{"compound": "LaPt2GaIn", "space_group": "I-4m2, No. 119", "method": "ML-r2SCAN", "lowest plasmon [eV]": 12.6}
{"compound": "Sc2Na4As5", "space_group": "I4/mmm, No. 139", "method": "ML-r2SCAN", "lowest plasmon [eV]": 12.3}
{"compound": "ordered Sr1.5Ca4.5NiAu5", "space_group": "I-43m, No. 217", "method": "ML-r2SCAN", "lowest plasmon [eV]": 9.2}
{"compound": "LaAl", "space_group": "Pbcm, No. 57", "method": "ML-r2SCAN", "lowest plasmon [eV]": 12.3}